A fitted model's guesses for materials that may not exist (not first-principles results).

According to ML-HSE06 on a learned potential's paths, V_S migration in As1 In1 S1 (No. 62) (ion charge: -2, path: the easiest) has a diffusion energy barrier of 1.03 eV. According to ML-HSE06 hybrid DFT, a (110)-oriented S3 Se3 Tm1 Y3 surface (No. 199) (from the bulk band edges) (remark: 4f levels left out) has an IP of 6.54 eV. According to ML-r2SCAN meta-GGA, Al2 Ba1 (No. 191) has a bulk resistivity at room temperature of 59 micro-ohm cm. At the ML-HSE06+SOC level, InSb0.5N0.5/In0.3125Al0.6875As0.5625Sb0.4375 on InP(001) (remark: this method failed a lab check) shows a conduction band discontinuity ΔEc (positive if higher in In0.3125Al0.6875As0.5625Sb0.4375) of 0.84 eV. At the ML-r2SCAN meta-GGA level, a neutral aluminum monovacancy in Al3 Co7 Ga3 Mn1 (No. 146) (aluminum-rich environment) shows a defect formation enthalpy ΔHf of 2.86 eV. At the ML-HSE06 hybrid DFT level, Cu2 Hg1 In2 Se5 (No. 5) shows a predicted band gap Eg of 0.51 eV. At the ML-r2SCAN meta-GGA level, KLiB6O10 (Pcca) shows an ion-clamped dielectric constant of 2.36. At the ML-r2SCAN meta-GGA level, MnInGaCo2O6 (P-1) (at 300 K) shows an isotopically pure lattice thermal conductivity of 11.6 W/mK. At the ML-HSE06 hybrid DFT level, a barium self-interstitial in Ba1 O3 Pd1 (No. 186) (remark: further charges may be stable) shows a trap level Et − Ev (0/1+) of 2.48 eV. According to ML-r²SCAN+U, a neutral oxygen monovacancy in Fe29 In1 O40 (No. 82) (oxygen-rich environment) has a defect formation enthalpy ΔHf of 3.51 eV. According to ML-r2SCAN meta-GGA, Ba4 Ga6 Ge1 Sn1 (No. 123) has a predicted band gap Eg of 0.00 eV. According to ML-r2SCAN meta-GGA, a neutral oxygen monovacancy in Al1 Cs1 O8 Ti3 (No. 8) (oxygen-rich environment) has a defect formation enthalpy ΔHf of 5.37 eV. According to ML-r²SCAN+rVV10, Pd(100) deposited on ZnAs2(100) (remark: this method failed a lab check) has an ideal work of separation of 2.51 J/m2. According to ML-HSE06+SOC, the In0.4375Al0.5625As0.4375Sb0.5625/AlSb heterojunction on CdTe(001) (remark: this method failed a lab check) has a valence band discontinuity ΔEv (positive if higher in In0.4375Al0.5625As0.4375Sb0.5625) of 0.04 eV. According to ML-r2SCAN meta-GGA, a (100)-oriented F7 Ra8 surface (No. 225) has a r²SCAN ΔE_ads(O) of -2.27 eV. According to ML-r²SCAN+rVV10 with HSE06 band edges, Nb5Se4(110)/Mg2Si(111) (remark: this method failed a lab check) has an n-SBH of 0.28 eV. According to an ML model of a dielectric-dependent hybrid+SOC, the BaTiO3/PbSnO3 heterojunction on Ba0.5Ca0.5Sn0.75Ti0.25O3(001) (remark: this method failed a lab check) has a valence band discontinuity ΔEv (positive if higher in BaTiO3) of -0.28 eV. According to ML-r2SCAN meta-GGA, a (010)-oriented As2 O12 Sc2 Si1 Zr1 surface (No. 74) has an IP of 7.71 eV. At the ML-r2SCAN meta-GGA level, Cu1 La1 Mg1 S3 (No. 63) shows a static dielectric constant ε0 of 19.1. According to ML-r2SCAN meta-GGA, a-TiNbFeSi (atomic ratio Ti:Nb:Fe:Si = 59:24:9:8) (remark: a learned potential made the glass) has a ρ of 5.82 g/cm³. At the ML-r2SCAN meta-GGA level, W3C2 (I4/mmm) shows a bare plasma frequency ωpl of 6.04 eV. At the ML-r²SCAN+rVV10 level, Ba1 Mg1 Te2 (No. 166) shows a hole mass of 0.64 m_e. According to ML-r2SCAN meta-GGA, Ca3 Ge1 Mn3 N2 Si1 (No. 12) has a bare plasma frequency ωpl of 1.60 eV. According to ML-r2SCAN meta-GGA, Bi1 Ge2 Y4 (No. 63) has a bare plasma frequency ωpl of 1.75 eV. According to ML-HSE06 hybrid DFT, Bi1 Br6 Cl6 Pb2 Rb5 (No. 81) has a predicted band gap Eg of 3.31 eV. At the ML-r2SCAN meta-GGA level, CuIrPt (P3m1) shows a heat of formation of -0.02 eV/atom. According to ML-r2SCAN meta-GGA, melt-quenched amorphous Si–Sr–Mg–O (21.9 at.% Si, 9 at.% Sr, 8.2 at.% Mg and 60.9 at.% O) (remark: a learned potential made the glass) has an energy of formation (E_form) of -3.05 eV/atom. At the ML-r2SCAN meta-GGA level, crystalline RuTa on amorphous ZrO2 (remark: a learned potential made the glass; this method failed a lab check) shows an effective metal work function of 3.90 eV. According to ML-r2SCAN meta-GGA, a-SiO2 covered by Al3Ta (remark: a learned potential made the glass; this method failed a lab check) has an effective metal work function of 3.98 eV. According to ML-r²SCAN with HSE06 band edges, a film of TaAl3 on GaAs(100) (remark: this method failed a lab check) has an n-SBH of 0.43 eV. According to ML-r²SCAN+rVV10, La7InAl7VO24 (P1) has an incompressibility of 195 GPa. According to ML-r²SCAN+rVV10, melt-quenched amorphous Si–Al–Ca–O–N (18.2 at.% Si, 13.8 at.% Al, 8.5 at.% Ca, 47.6 at.% O and 11.9 at.% N) (remark: a learned potential made the glass) has an elastic modulus (E) of 108 GPa.